Estimated by a model fitted to DFT

Calculations on MgAu(111) (Pm-3m)/CuAl(001) (C2/m) with ML-estimated r2SCAN+rVV10 yield a work of separation of 2.27 J/m².